Output of a DFT surrogate for real and hypothetical materials:

Compound & Functional & Remark & Electron barrier from the first layer into the second [eV] \\
\hline
Al0.25Ga0.75As0.375P0.625/GaAs on GaP0.375Sb0.625(110) & ML-HSE06 + spin-orbit coupling & this method failed a lab check & -0.33 \\
CdS$_{0.75}$Te$_{0.25}$/In$_{0.5625}$Al$_{0.4375}$As heterojunction on GaSb(110) & ML-HSE06 + spin-orbit coupling & this method failed a lab check & 0.06 \\
Al$_{0.25}$Ga$_{0.75}$N/In$_{0.125}$Al$_{0.3125}$Ga$_{0.5625}$N heterojunction on GaN(0001) & ML-HSE06 + spin-orbit coupling & this method failed a lab check & -0.30 \\
In$_{0.25}$Ga$_{0.75}$Sb/InAs$_{0.25}$P$_{0.375}$Sb$_{0.375}$ heterojunction on InP(001) & ML-HSE06 + spin-orbit coupling & this method failed a lab check & -0.55 \\
MgSe$_{0.375}$Te$_{0.625}$/In$_{0.1875}$Al$_{0.8125}$Sb heterojunction on CdTe(110) & ML-HSE06 + spin-orbit coupling & this method failed a lab check & -0.04 \\
MgS$_{0.875}$Te$_{0.125}$/In$_{0.1875}$Al$_{0.3125}$Ga$_{0.5}$As heterojunction on GaAs(001) & ML-HSE06 + spin-orbit coupling & this method failed a lab check & -0.32 \\
ZnSe/ZnS$_{0.6875}$Se$_{0.0625}$Te$_{0.25}$ heterojunction on InAs(001) & ML-HSE06 + spin-orbit coupling & this method failed a lab check & 0.05 \\
AlAs$_{0.875}$P$_{0.125}$/Al$_{0.5}$Ga$_{0.5}$As heterojunction on Al$_{0.5}$Ga$_{0.5}$As$_{0.75}$Sb$_{0.25}$(001) & ML-HSE06 + spin-orbit coupling & this method failed a lab check & 0.27 \\
In$_{0.5625}$Ga$_{0.4375}$As/In$_{0.875}$Al$_{0.125}$As heterojunction on InP(001) & ML-HSE06 + spin-orbit coupling & this method failed a lab check & 0.03 \\
In$_{0.375}$Ga$_{0.625}$P/In$_{0.0625}$Al$_{0.25}$Ga$_{0.6875}$As heterojunction on Si$_{0.375}$Ge$_{0.625}$(001) & ML-HSE06 + spin-orbit coupling & this method failed a lab check & -0.06 \\
InAs/MgS0.0625Se0.5625Te0.375 on InAs0.25P0.75(001) & ML-HSE06 + spin-orbit coupling & this method failed a lab check & 1.37 \\
GaAs$_{0.1875}$P$_{0.8125}$/AlAs$_{0.8125}$P$_{0.1875}$ heterojunction on AlAs$_{0.4375}$P$_{0.5625}$(110) & ML-HSE06 + spin-orbit coupling & this method failed a lab check & -0.43 \\
Al$_{0.0625}$Ga$_{0.9375}$As$_{0.5}$Sb$_{0.5}$/InAs heterojunction on AlAs$_{0.375}$Sb$_{0.625}$(001) & ML-HSE06 + spin-orbit coupling & this method failed a lab check & -0.61 \\
In0.375Al0.625Sb/In0.8125Ga0.1875P on In0.125Al0.875Sb(001) & ML-HSE06 + spin-orbit coupling & this method failed a lab check & -1.08 \\
In$_{0.375}$Al$_{0.1875}$Ga$_{0.4375}$As/AlAs$_{0.9375}$Sb$_{0.0625}$ heterojunction on InAs(001) & ML-HSE06 + spin-orbit coupling & this method failed a lab check & 0.50 \\
In$_{0.6875}$Ga$_{0.3125}$As$_{0.75}$P$_{0.25}$/Cd$_{0.9375}$Mg$_{0.0625}$Te heterojunction on CdSe$_{0.5}$Te$_{0.5}$(001) & ML-HSE06 + spin-orbit coupling & this method failed a lab check & 1.04 \\
GaP$_{0.25}$Sb$_{0.75}$/In$_{0.9375}$Al$_{0.0625}$As heterojunction on InP(001) & ML-HSE06 + spin-orbit coupling & this method failed a lab check & -0.81 \\
In$_{0.4375}$Al$_{0.5625}$As$_{0.25}$P$_{0.75}$/Ge heterojunction on GaAs(110) & ML-HSE06 + spin-orbit coupling & this method failed a lab check & -0.10 \\
Al0.875Ga0.125As0.0625P0.9375/Al0.1875Ga0.8125P on GaAs(001) & ML-HSE06 + spin-orbit coupling & this method failed a lab check & 0.23 \\
In0.75Ga0.25Sb/InSb on InSb(001) & ML-HSE06 + spin-orbit coupling & this method failed a lab check & 0.10 \\
In$_{0.125}$Ga$_{0.875}$As/AlAs$_{0.3125}$Sb$_{0.6875}$ heterojunction on GaAs(001) & ML-HSE06 + spin-orbit coupling & this method failed a lab check & 0.15 \\
Al$_{0.4375}$Ga$_{0.5625}$As/In$_{0.1875}$Al$_{0.8125}$P heterojunction on In$_{0.5}$Al$_{0.5}$As(001) & ML-HSE06 + spin-orbit coupling & this method failed a lab check & -0.25 \\
Ge$_{0.9375}$Sn$_{0.0625}$/Zn$_{0.5625}$Cd$_{0.4375}$S$_{0.6875}$Se$_{0.3125}$ heterojunction on Si$_{0.75}$Ge$_{0.25}$(001) & ML-HSE06 + spin-orbit coupling & this method failed a lab check & -0.21 \\
Al$_{0.3125}$Ga$_{0.6875}$As$_{0.625}$P$_{0.375}$/GaAs heterojunction on GaAs(001) & ML-HSE06 + spin-orbit coupling & this method failed a lab check & -0.28 \\